Surrogate-model predictions for known or invented materials (not simulated directly)

CuPd(110)/C(111) (diamond type) was studied in ML-r²SCAN+rVV10, where its equilibrium interface separation d_eq equals 1.96 Å.

Within ML-r²SCAN+rVV10, CuAu(101)/rock salt-structured NbN(110) is found to have an equilibrium interface separation d_eq of 2.17 Å.

TiAl(101)/baryte-structured BaSO₄(001) was studied in ML-r²SCAN+rVV10, where its equilibrium interface separation d_eq equals 2.06 Å.

Within ML-r²SCAN+rVV10, Ru(0001)/TiAl-terminated antiperovskite-structured Ti₃AlC(001) is found to have an equilibrium interface separation d_eq of 2.09 Å.

K(110) on Si-ended W5Si3(110) (W5Si3 structure) was studied in ML-r²SCAN+rVV10, where its equilibrium interface separation d_eq equals 2.32 Å.

CuZn(110)/andalusite-structured Al₂SiO₅(001) was studied in ML-r²SCAN+rVV10, where its equilibrium interface separation d_eq equals 1.95 Å.

Within ML-r²SCAN+rVV10, Re(0001)/fluorite-structured CoSi₂(110) is found to have an equilibrium interface separation d_eq of 2.06 Å.

Within ML-r²SCAN+rVV10, Ag(001)/CrB-structured TaB(101) is found to have an equilibrium interface separation d_eq of 1.92 Å.

Sb(0001)/anti-rutile-structured Ti₂N(101) was studied in ML-r²SCAN+rVV10, where its equilibrium interface separation d_eq equals 1.78 Å.

Within ML-r²SCAN+rVV10, Ru(0001)/orthorhombic perovskite-structured LaGaO₃(120) is found to have an equilibrium interface separation d_eq of 1.65 Å.

Pt(111)/rock salt-structured HfN(001) was studied in ML-r²SCAN+rVV10, where its equilibrium interface separation d_eq equals 2.31 Å.

Within ML-r²SCAN+rVV10, In(101)/rock salt-structured TaC(110) is found to have an equilibrium interface separation d_eq of 2.24 Å.

Within ML-r²SCAN+rVV10, W(110) on NaCl(001) (rock salt structure) is found to have an equilibrium interface separation d_eq of 2.84 Å.

CoAl(110) on Sc-ended ScB2(0001) (aluminium diboride structure) was studied in ML-r²SCAN+rVV10, where its equilibrium interface separation d_eq equals 2.43 Å.

Ta(110)/Mn5Si3-structured Ti₅Si₃(101̄0) was studied in ML-r²SCAN+rVV10, where its equilibrium interface separation d_eq equals 1.99 Å.

Within ML-r²SCAN+rVV10, TiAl(101) on WSi2(110) (molybdenum disilicide structure) is found to have an equilibrium interface separation d_eq of 2.19 Å.

Within ML-r²SCAN+rVV10, Pb(111)/zircon-structured HfSiO₄(101) is found to have an equilibrium interface separation d_eq of 2.67 Å.

Al(001)/rock salt-structured LiCl(110) was studied in ML-r²SCAN+rVV10, where its equilibrium interface separation d_eq equals 2.94 Å.

Pd(111)/TiSi₂(001) (C54 type) was studied in ML-r²SCAN+rVV10, where its equilibrium interface separation d_eq equals 1.95 Å.

Within ML-r²SCAN+rVV10, Cu(001)/C40-structured NbSi₂(0001) is found to have an equilibrium interface separation d_eq of 1.99 Å.

Within ML-r²SCAN+rVV10, Rh(111)/rock salt-structured LiF(001) is found to have an equilibrium interface separation d_eq of 2.81 Å.

Cu(111)/wolframite-structured ZnWO₄(010) was studied in ML-r²SCAN+rVV10, where its equilibrium interface separation d_eq equals 2.09 Å.

NiAl(110)/CrB-structured TaB(101) was studied in ML-r²SCAN+rVV10, where its equilibrium interface separation d_eq equals 1.65 Å.

Pb(001)/orthorhombic perovskite-structured CaSnO₃(001) was studied in ML-r²SCAN+rVV10, where its equilibrium interface separation d_eq equals 2.12 Å.

Within ML-r²SCAN+rVV10, Na(110)/rock salt-structured SrO(110) is found to have an equilibrium interface separation d_eq of 2.28 Å.

CuZn(110) on VC(001) (rock salt structure) was studied in ML-r²SCAN+rVV10, where its equilibrium interface separation d_eq equals 2.14 Å.

Pt(111) on MoSi2(110) (molybdenum disilicide structure) was studied in ML-r²SCAN+rVV10, where its equilibrium interface separation d_eq equals 2.10 Å.

Cu(111)/orthorhombic perovskite-structured NaTaO₃(001) was studied in ML-r²SCAN+rVV10, where its equilibrium interface separation d_eq equals 1.86 Å.

Within ML-r²SCAN+rVV10, Zn(0001) on MoSi2(101) (molybdenum disilicide structure) is found to have an equilibrium interface separation d_eq of 1.96 Å.

Within ML-r²SCAN+rVV10, Na(110) on SiO2(0001) (quartz structure) is found to have an equilibrium interface separation d_eq of 3.07 Å.

Within ML-r²SCAN+rVV10, Nb(110) on Nb-ended NbB2(0001) (aluminium diboride structure) is found to have an equilibrium interface separation d_eq of 2.43 Å.

W(110)/Sn-terminated orthorhombic perovskite-structured SrSnO₃(010) was studied in ML-r²SCAN+rVV10, where its equilibrium interface separation d_eq equals 1.53 Å.